Rough figures, taken from calculations and perturbed at random.

The approximate HSE06 prediction for the metastable transition level above valence band (0/-1) of the H interstitial next to Ge on the Si site (H_{i}–Ge_{Si}) in low quartz (O2Si) is 4.85 eV.
Approximate r2SCAN | F as an interstitial at the interface of GaAs on Ge(001) (0.78×10¹⁴ per cm²) | segregation energy (from the interior of GaAs) | -0.18 eV
The approximate r2SCAN number for the segregation energy per defect of the (11-21) grain boundary of Ru interstitially co-doped with S at site 1 and O at site 3 is about -1.44 eV.
The approximate PBE0 prediction for the transition level above valence band (+2/+1) of Al on Zr's site next to Si on Hf's site in HfZrO4 (Pc, an ordered alloy) (remark: the host may rearrange around Al_Zr–Si_Hf(+1); the host may rearrange around Al_Zr–Si_Hf(+2)) is 1.38 eV.
Going by approximate r2SCAN+rVV10 with HSE06 band edges, the valence offset (film less substrate) for F-43m GaN(100) on P212121 BeO2H2(001) should be about 2.17 eV.
Evaluating the segregation energy (from the interior of Si0.75Ge0.25) for a substitutional S impurity (Ge or Si site) at the Si0.75Ge0.25-on-Si(110) interface (sheet concentration of 1.19×10¹⁴ atoms/cm²) (remark: the alloy is an ordered stand-in) with approximate r2SCAN gives 0.04 eV.
We consider Cmcm V2B3 (010) deposited on P2_13 RuSi (100) (remark: this method failed a lab check: a barrier's change between two metals on one substrate), for which the approximate r2SCAN+rVV10 with HSE06 band edges hole barrier is 0.71 eV.
Based on approximate HSE06, the migration barrier (within the (0 0 1) plane) for migration of the Si interstitial in hexagonal BN (neutral, unpaired electrons: 2) is estimated at about 0.27 eV.
The approximate r2SCAN value of the free energy of segregation to grain boundaries for the Na impurity in Ir at T = 700 K is about -0.96 eV.
The approximate r2SCAN prediction for the conduction band offset (Si0.5Ge0.5 less Si) of the interface of Si0.5Ge0.5 grown on (111) silicon (remark: the alloy is an ordered stand-in) is about 0.1 eV.
For reference, the approximate r2SCAN+rVV10 with HSE06 band edges electron barrier from the lower sheet into the upper for PbFI/WSe2 bilayer is about -0.5 eV.
Within approximate HSE06, the binding energy (positive if they attract) (Fermi level at the conduction band's bottom) for Ta on the Hf site next to La on the Hf site (Ta_{Hf}–La_{Hf}) in monoclinic HfO2 (P2_1/c) comes to about -0.1 eV.
